{"formula": "HfScAl2", "sg": "No. 123", "xc": "ML-DFT (r2SCAN)", "volume-normalised absorption cross-section of a small spherical particle in water over 700–1350 nm [μm²/μm³]": 6.60}
{"formula": "YNi9Zn2", "sg": "No. 6", "xc": "ML-DFT (r2SCAN)", "volume-normalised absorption cross-section of a small spherical particle in water over 700–1350 nm [μm²/μm³]": 3.89}
{"formula": "BaNiPdGa2", "sg": "No. 119", "xc": "ML-DFT (r2SCAN)", "volume-normalised absorption cross-section of a small spherical particle in water over 700–1350 nm [μm²/μm³]": 6.47}
{"formula": "Ba5Y2Zn8Cd2As", "sg": "No. 123", "xc": "ML-DFT (r2SCAN)", "volume-normalised absorption cross-section of a small spherical particle in water over 700–1350 nm [μm²/μm³]": 6.71}
{"formula": "Ba3PrTl3Sn2Pd7", "sg": "R-3m", "xc": "ML-DFT (r2SCAN)", "volume-normalised absorption cross-section of a small spherical particle in water over 700–1350 nm [μm²/μm³]": 6.68}
{"formula": "Y2Mg2InCuSi10", "sg": "No. 12", "xc": "ML-DFT (r2SCAN)", "volume-normalised absorption cross-section of a small spherical particle in water over 700–1350 nm [μm²/μm³]": 4.31}
{"formula": "CaCoPdGe", "sg": "No. 129", "xc": "ML-DFT (r2SCAN)", "volume-normalised absorption cross-section of a small spherical particle in water over 700–1350 nm [μm²/μm³]": 6.68}
{"formula": "Mg8CuAu2", "sg": "Immm", "xc": "ML-DFT (r2SCAN)", "volume-normalised absorption cross-section of a small spherical particle in water over 700–1350 nm [μm²/μm³]": 4.01}
{"formula": "Sr4Y2Mg4As", "sg": "No. 123", "xc": "ML-DFT (r2SCAN)", "volume-normalised absorption cross-section of a small spherical particle in water over 700–1350 nm [μm²/μm³]": 8.19}
{"formula": "Na4Li8P9", "sg": "P-3m1", "xc": "ML-DFT (r2SCAN)", "volume-normalised absorption cross-section of a small spherical particle in water over 700–1350 nm [μm²/μm³]": 7.76}
{"formula": "BaAgAu4Si2", "sg": "No. 166", "xc": "ML-DFT (r2SCAN)", "volume-normalised absorption cross-section of a small spherical particle in water over 700–1350 nm [μm²/μm³]": 4.30}
{"formula": "PaTa2AsIr5", "sg": "No. 6", "xc": "ML-DFT (r2SCAN)", "volume-normalised absorption cross-section of a small spherical particle in water over 700–1350 nm [μm²/μm³]": 3.52}